crystalline ScTaN₂ on top of a-HfO₂, with 2 interfacial O atoms per nm² | ML-DFT (r2SCAN) (remark: a learned potential made the glass) | unrelaxed work of adhesion: 4.06 J m-2
Na16In4GeTe12 in I23 | ML-r²SCAN+rVV10 | predicted E_g: 1.52 eV
interface between MoN and InAs(001) | ML-DFT (r2SCAN) | interface energy per unit area: -2.18 J m-2
Ba₃Zn₂O₅ in Cmce | ML-DFT (r2SCAN) | hole effective mass: 2.88 m0
non-crystalline B₂O₃–K₂O–SiO₂–Al₂O₃ (30.4 mol% B₂O₃, 21.6 mol% K₂O, 40 mol% SiO₂, 8 mol% Al₂O₃) | ML-r²SCAN+rVV10 (remark: a learned potential made the glass) | Young's modulus of elasticity: 32.4 GPa
FrZnH₃ in Pm3̄m | ML-DFT (r2SCAN) | hole effective mass: 0.57 m0
two-layer As₂SO₆ | ML-r²SCAN+rVV10 (remark: this method failed a lab check) | interlayer separation energy: 0.315 J m-2
P3221 SiO2(10-10) on Ima2 Sr2In2O5(100) | ML-r²SCAN+rVV10 (remark: this method failed a lab check) | work of interfacial separation: 3.02 J m-2
Cs₂RbVTe₃Se in Pmn2₁ | ML-r²SCAN+rVV10 | r2SCAN-BTE orientationally averaged lattice thermal conductivity at 300 K in the isotopically pure limit: 0.242 W/m·K
CaSc3Ru2 in P4/mmm | ML-DFT (r2SCAN) | intrinsic resistivity at 300 K: 16.0 μΩ-cm
ZrWN in P4/nmm, (001) surface | an ML model of the study of adsorption in HSE06+D4 (starting from r²SCAN's structures) | carbon adsorption energy E_ads at the HSE06-D4 level: 3.88 eV
(010) Rb₂PdO₂ surface in Immm, from the bulk band edges | ML-hybrid DFT (HSE06) | ionization potential (IP): 4.27 eV
non-crystalline SiO₂–La₂O₃–TiO₂ (80.2 mol% SiO₂, 13 mol% La₂O₃, 6.8 mol% TiO₂) | ML-DFT (r2SCAN) (remark: a learned potential made the glass) | ΔE_f: -3.12 eV/atom
SrMg₇Al₅ in Imm2 | ML-DFT (r2SCAN) (remark: without LO-TO splitting) | top zone-centre optical mode: 336 cm⁻¹
titanium containing dissolved magnesium at 550 kelvin | ML-DFT (r2SCAN) | free energy of solute segregation to grain boundaries: -0.17 eV
(100) HfGeO₄ surface in I4̄m2 | ML-DFT (r2SCAN) | surface formation energy: 1.09 J m-2